Approximate values: calculated results with some random noise added.

Approximate r²SCAN predicts the segregation energy at the deepest site for carbon in palladium at 900 K to be -0.8 eV.
Approximate HSE06 predicts the transition level above valence band (+1/0) for Zn on Ga's site next to Zr on Ga's site in β-Ga2O3 (C2/m) to be 0.38 eV.
With approximate r²SCAN, the migration barrier (in all three dimensions) for palladium interstitial migration in scandium sesquioxide (Ia-3, no. 206, bixbyite, q=0) is about 0.93 eV.
The approximate r²SCAN result for the upper bound on the migration barrier (in all three dimensions) of the aluminum–vacancy pair moving on the titanium sublattice in titanium disilicide (Fddd, no. 70, C54) is about 4.29 eV.
According to approximate HSE06, the transition level below conduction band (0/-2) for the oxygen self-interstitial adjacent to gallium incorporated on the aluminum sublattice in alpha-aluminum(III) oxide equals 4.07 eV.
For Al0.625Ga0.375As0.0625Sb0.9375/Al0.4375Ga0.5625Sb on GaSb(001), we find the approximate HSE06 with spin–orbit coupling electron barrier from the first layer into the second to be -0.35 eV.
The approximate r²SCAN data give the binding energy (positive if they attract) (C_O(+4) + C_O(+4) → C_O–C_O(+8)) for carbon incorporated on the oxygen sublattice adjacent to carbon incorporated on the oxygen sublattice in α-aluminum(III) oxide (R-3c, no. 167) (remark: C_O–C_O(+8) may not be converged; the host may rearrange around C_O–C_O(+8); C_O(+4) may not be converged; a level of C_O–C_O may be missing) as -2.43 eV.
In approximate HSE06, the binding energy (positive if they attract) (between neutral defects) associated with the oxygen self-interstitial adjacent to yttrium incorporated on the lanthanum sublattice in hexagonal lanthanum sesquioxide (P-3m1, no. 164) is 0.08 eV.
For manganese incorporated on the aluminum sublattice in w-aluminium nitride, the transition level above valence band (+2/+1) at the approximate HSE06 level of theory is about 0.35 eV.
The value we adopt for the approximate r²SCAN segregation energy (from the interior of Si0.75Ge0.25) of Pb substituting for Ge or Si at the Si0.75Ge0.25/Si(001) heterointerface (impurity sheet density 0.84×10¹⁴ cm⁻²) (remark: the alloy is an ordered stand-in) is -0.04 eV.
The value we adopt for the approximate HSE06 migration barrier (in all three dimensions) of the nitrogen–vacancy pair moving on the oxygen sublattice in zirconium(IV) silicate (I41/amd, no. 141, zircon-type, q=-1) (remark: At the highest saddle the closed shell isn't the lowest electronic state) is about 4.55 eV.
The approximate HSE06 result for the binding energy (positive if they attract) (between neutral defects) of an oxygen monovacancy adjacent to boron incorporated on the beryllium sublattice in bromellite (beryllium monoxide) (remark: B_Be–v_O can rearrange into a lower defect) is about 1.07 eV.
Property: shift of the electron barrier; system: B for Ge in plane 2 (site 2, with 2 Ge and 2 Si as neighbours) at a contact of amorphous Ti0.62(Si,Ge)0.38 on Si0.5Ge0.5, sample 1; approximate HSE06 (Ansatz, unrelaxed, k points: 2) value: 0.3 eV.
If you need the electron barrier from the first layer into the second for GaAs/In0.5625Al0.4375As0.25P0.75 grown on GaAs(001), approximate HSE06 with spin–orbit coupling gives about 0.25 eV.
With approximate r²SCAN, the migration barrier (at least along [1 2 0]) for the arsenic–vacancy pair moving on the silicon sublattice in carborundum (P63mc, no. 186, 4H, q=+1) (remark: The program warned of excitonic_instability at the lowest form or on the highest hop, so an electronic state may not be the lowest; At the highest saddle the closed shell isn't the lowest electronic state; If the spin changes on the way, to 2 unpaired electrons, the barrier in r2SCAN could be as low as 5.51 eV) is 6.65 eV.
[approximate HSE06] The binding energy (positive if they attract) (Si_As(-1) + Zn_Ga(-1) + 2 h⁺ → Si_As–Zn_Ga(0)) for zinc incorporated on the gallium sublattice adjacent to silicon incorporated on the arsenic sublattice in zinc-blende gallium monoarsenide is about 0.43 eV.
The migration barrier (in all three dimensions) obtained with approximate r²SCAN for hafnium interstitial migration in gallium(III) antimonide (F-43m, no. 216, zinc-blende, q=+1, unpaired electrons: 3) (remark: If the spin changes on the way, to 1 unpaired electrons, the barrier in r2SCAN could be as low as 1.19 eV) is about 1.58 eV.
